Estimates, from a fitted model

compound | ML-estimated band gap [eV]
Dy0.93Er0.07VO4: 3.70
ytterbium magnesium bismuth phosphide YbMg2Bi0.38P1.62: 0.88
CdGa2S2.4O1.6: 3.28
barium europium manganese phosphide Ba0.06Eu0.94Mn2P2: 0.59
Rb1.6Cs0.4CuCl2Br2: 1.85
K5Sn4Br13: 2.71
strontium cadmium mercury telluride SrCd0.1Hg0.9Te2: 1.14
barium hafnium zinc nitride BaHfZn4N7: 2.07
potassium silver vanadium oxide KAg2VO4: 2.45
yttrium dysprosium chloride Y0.9Dy0.1Cl3: 6.23
InP0.92Sb0.08: 1.17
Yb(BiS2)2: 0.93
yttrium nickel lead oxide Y2NiPbO6: 2.03
Ag2ZnGeS4: 2.54
PPbSe0.07S2.93: 2.46
Ba6Sc4Fe14O33: 2.17
La3Mo(ClO2)3: 3.36
rubidium cadmium bromide Rb2CdBr4: 4.14
Hg3As0.75P1.25O8: 3.27
K5GeSb3: 0.90
Cu1.68Ag0.32ZnSnSe4: 0.99
B2Mn4O7: 3.99
Rb2BaZn2SiS6: 3.74
Bi2Br2SeO11: 3.79
neodymium strontium aluminum oxide NdSrAlO4: 5.47
beryllium zinc selenide Be0.7Zn0.3Se: 3.91
orthorhombic calcium barium tin oxide Ca0.94Ba0.06SnO3 (Pnma): 4.46
YZnSbO: 1.13
Ba2Sn0.92In0.08: 0.55
CuAsPbS0.9C2.1: 1.54
Cd12Si17(B4O29)2: 5.35
Gd0.99Tb0.01AgSe2: 1.59